# Values estimated by a neural network for real and hypothetical materials

ML-r2SCAN predicts that Ca2HgCdS4 (R-3m) (temperature: 300) has an average lattice thermal conductivity κ$_L$ at room temperature without isotope scattering (Boltzmann transport equation, r2SCAN) of 1.98 W/mK.
ML-r2SCAN+rVV10 predicts that SnWS3 (C2221) (temperature: 300) has an average lattice thermal conductivity κ$_L$ at room temperature without isotope scattering (Boltzmann transport equation, r2SCAN) of 4.5 W/mK.
ML-r2SCAN gives TbWO4Br (P-1) (at 300 K) an isotope-pure lattice thermal conductivity (LTC) of 1.41 W/mK.
ML-r2SCAN predicts that SrS3 (P-421m) has an average lattice thermal conductivity κ$_L$ at room temperature without isotope scattering (Boltzmann transport equation, r2SCAN) of 1.47 W/mK.